# Approximate values from a learned model for known or invented materials

When Sc5Al9AgSn [I4/mmm] is calculated with ML-r2SCAN meta-GGA, the predicted band gap is 0.00 eV.

When SrW<sub>2</sub>(PO<sub>4</sub>)<sub>2</sub>(P<sub>2</sub>O<sub>7</sub>)<sub>2</sub> [R-3, no. 148] is calculated with ML-r²SCAN+rVV10, the K<sub>0</sub> is 46.9 GPa.

We ran ML-r²SCAN+U+rVV10 on CuPdGe<sub>2</sub>O<sub>6</sub> [Pmna, no. 53] and found that its K<sub>0</sub> is 59 GPa.

We ran ML-r2SCAN meta-GGA on Pb<sub>2</sub>GeO<sub>6</sub> [Pnnm, no. 58] (remark: without LO-TO splitting) and found that its top zone-centre optical mode is 693 cm-1.

When Gd2AsCl2 [R-3m] is calculated with ML-DFT-LDA, the enthalpy of formation is -2.06 eV atom⁻¹.

When a Nb (110) coating on MgTiO<sub>3</sub> (0001) (ilmenite structure) is calculated with ML-r²SCAN+rVV10 with HSE06 band edges, the barrier height Φ<sub>Bn</sub> is 0.50 eV.

When Mn at the Zn position (MnZn) in Zn<sub>3</sub>BeTe<sub>4</sub> [P-43m, no. 215] is calculated with ML-r²SCAN+rVV10 with HSE06 band edges (remark: further charges may be stable), the (1+/0) CTL above the VBM is 0.01 eV.

When 1L PtSe<sub>2</sub> contacted by In (001) is calculated with ML-r²SCAN+rVV10 with HSE06 band edges (remark: this method failed a lab check), the barrier height Φ<sub>Bn</sub> is 0.69 eV.

When P<sub>3</sub>H<sub>17</sub>C<sub>25</sub>F<sub>6</sub> [F-43m, no. 216] is calculated with ML-r²SCAN+rVV10, the electron effective mass m* is 2.8 m0.

When the (001) surface of BaRuSi [P4/nmm] is calculated with an ML model of the study of adsorption in HSE06+D4 (starting from r²SCAN+rVV10's structures), the HSE06-D4 adsorption energy of CO is -1.21 eV.

We ran ML-HSE06 hybrid DFT on Cu at the Se position (CuSe) in RuPSe [P2<sub>1</sub>/c, no. 14] (remark: further charges may be stable) and found that its (1+/0) CTL above the VBM is 0.19 eV.

When the (151) surface of CoAg5 [Cmmm] is calculated with ML-r2SCAN meta-GGA, the γ<sub>surf</sub> is 1.06 J m⁻².

When the Ga_Pd + Pd_Ga antisite pair in BaPd<sub>2</sub>Ga<sub>3</sub> [Cmcm, no. 63] (charge: 0) is calculated with ML-r2SCAN meta-GGA, the E<sub>f</sub> (close antisite pair) is 0.82 eV.

We ran ML-HSE06 hybrid DFT on amorphous As95Y5 oxide (remark: a learned potential made the glass) and found that its predicted band gap including tail states is 4.37 eV.

When a (0001)-oriented KLa<sub>4</sub>GeBiP surface [R3m, no. 160] is calculated with ML-r2SCAN meta-GGA, the WF is 2.01 eV.

We ran ML-r²SCAN+rVV10 on amorphous Ta30W28Ti21Ba21 oxide (remark: a learned potential made the glass) and found that its modulus of elasticity is 55 GPa.

When CsTaW<sub>3</sub>Se<sub>2</sub>S<sub>6</sub> [P6<sub>3</sub>/mmc, no. 194] is calculated with ML-r2SCAN meta-GGA, the electronic dielectric permittivity ε<sub>el</sub> (r2SCAN meta-GGA) is 8.0.

We ran ML-r2SCAN meta-GGA on a solid solution of zinc in aluminum at a temperature of 650 K and found that its Gibbs free energy of grain boundary segregation is -0.16 eV.

We ran an ML model of a dielectric-dependent hybrid + spin-orbit coupling on PbZr0.75Sn0.25O3/PbZrO3 on NdScO3(001) (remark: this method failed a lab check) and found that its conduction-band edge of the second layer above that of the first layer is 0.17 eV.

We ran ML-r2SCAN meta-GGA on the (20-1) surface of Zr5W [C2/m] and found that its γ<sub>surf</sub> is 1.71 J m⁻².

When Ge–As–Sb–Se glass (14 at.% Ge, 5 at.% As, 34 at.% Sb and 47 at.% Se) is calculated with ML-HSE06 hybrid DFT (remark: a learned potential made the glass), the predicted bandgap energy with band tails omitted is 1.65 eV.

When Ge vacancy migration in ZrTa<sub>3</sub>Ge<sub>4</sub> [I4/mmm, no. 139] (path: the easiest) is calculated with ML-r²SCAN on a learned potential's paths, the migration energy is 0.87 eV.

When MgAlSbTe [Pc, no. 7] is calculated with ML-r²SCAN+rVV10, the K<sub>0</sub> is 45.3 GPa.

We ran ML-r2SCAN meta-GGA on amorphous Co71P17Fe12 (remark: a learned potential made the glass) and found that its energy of formation from the elements is -0.08 eV atom⁻¹.